Approximate values: calculated results with some random noise added.

System: the lanthanum–aluminum complex (La<sub>Hf</sub>–Al<sub>Hf</sub>) in ferroelectric orthorhombic hafnium(IV) oxide (remark: the host may rearrange around Al_Hf–La_Hf(0)); functional: approximate HSE06; binding energy (positive if they attract) (between neutral defects): about 1.88 eV.
We consider the yttrium–carbon complex (Y<sub>Zr</sub>–C<sub>O</sub>) in ordered Hf<sub>0.5</sub>Zr<sub>0.5</sub>O<sub>2</sub> (No. 7, compositionally ordered alloy) (remark: C_O–Y_Zr(+5) has rearranged away from the named sites; C_O–Y_Zr(+5) may not be converged; the host may rearrange around C_O(+6); C_O(+6) may not be converged), for which the approximate r2SCAN binding energy (positive if they attract) (C_O(+6) + Y_Zr(-1) → C_O–Y_Zr(+5)) is about 1.0 eV.
What does approximate r2SCAN give for the lowest energy found relative to the nearest pair (charge +4, 5.08 Å apart) of the tungsten–hafnium complex (W<sub>In</sub>–Hf<sub>In</sub>) in bixbyite diindium trioxide (No. 206) (remark: Hf_In–W_In(+4) may not be converged)? -0.2 eV.
Our approximate HSE06 estimate of the migration barrier (in all three dimensions) for Sc migration by the vacancy mechanism in ZnSe (F-43m, zinc-blende, on Zn's site, paired with a vacancy of Zn, charge -1) is 1.31 eV.
